Nb(110)/B-terminated TaB$_{2}$(0001) interface
functional: ML-r²SCAN+rVV10
remark: this method failed a lab check
work of separation: 5.46 J/m²

Ce1 O6 Sr1 Te1 (space group P312), (0001) facet
functional: ML-DFT (r2SCAN)
ionization potential: 4.99 eV

Ag1 Mg4 Pd3 (space group C2/m)
functional: ML-DFT (r2SCAN)
shear modulus: 32.7 GPa

bismuth in cobalt at 400 K
functional: ML-DFT (r2SCAN)
free energy of segregation to grain boundaries: -1.07 eV

glassy Si$_{40}$Te$_{34}$Sb$_{26}$
functional: ML-r²SCAN+rVV10
remark: a learned potential made the glass
formation energy: 0.10 eV/atom

Sr3Al2N4 (space group Pnna), (010) surface
functional: ML-DFT (r2SCAN)
ionization potential: 1.87 eV

Ag2 Li1 S4 V1 (space group I-42m)
functional: ML-r²SCAN+rVV10
remark: without LO-TO splitting
top optical phonon: 460 cm⁻¹

Mg1 O7 Te2 (space group P-1)
functional: ML-DFT (r2SCAN)
mean electron mass: 0.45 electron masses